Estimated by a model fitted to DFT

Ni$_3$Sn$_4$(001)/AlP(110) interface
functional: surrogate r²SCAN+rVV10
remark: this method failed a lab check: work of separation
interface separation energy: 1.2 J/m2

I4/mmm TiAl3(101) on P3121 GeO2(10-11)
functional: surrogate r²SCAN+rVV10
remark: this method failed a lab check: work of separation
interface separation energy: 2.93 J/m2

Ca$_2$Nb$_2$O$_7$(110)/Cu$_3$VS$_4$(110) interface
functional: surrogate r²SCAN+rVV10
interface separation energy: 0.66 J/m2

Cd(10-10)/Sc$_2$Te$_3$(001) interface
functional: surrogate r²SCAN+rVV10
remark: this method failed a lab check: work of separation
interface separation energy: 0.53 J/m2

Ni$_3$P(110)/BaCeO$_3$(001) interface
functional: surrogate r²SCAN+rVV10
remark: this method failed a lab check: work of separation
interface separation energy: 1.32 J/m2

Cr$_3$C$_2$(101)/IrSi(010) interface
functional: surrogate r²SCAN+rVV10
interface separation energy: 4.02 J/m2

PtSb(10-10)/BaZrO$_3$(100) interface
functional: surrogate r²SCAN+rVV10
remark: this method failed a lab check: work of separation
interface separation energy: 0.72 J/m2

P42/mnm GeO2(101) on Fm-3m Rb2Te(111)
functional: surrogate r²SCAN+rVV10
interface separation energy: 0.35 J/m2

Cu$_6$Sn$_5$(001)/MgS(100) interface
functional: surrogate r²SCAN+rVV10
remark: this method failed a lab check: work of separation
interface separation energy: 0.64 J/m2

Ga(010) deposited on O-terminated PdCoO$_2$(0001)
functional: surrogate r²SCAN+rVV10
remark: this method has passed no lab check, and failed one on pairs that react
work of interfacial separation per unit area: 3.21 J/m2

CoPt(101)/AgAuF$_4$(112) interface
functional: surrogate r²SCAN+rVV10
remark: this method failed a lab check: work of separation
interface separation energy: 1.2 J/m2

Y$_2$C$_3$(100)/ZrGe(110) interface
functional: surrogate r²SCAN+rVV10
interface separation energy: 2.1 J/m2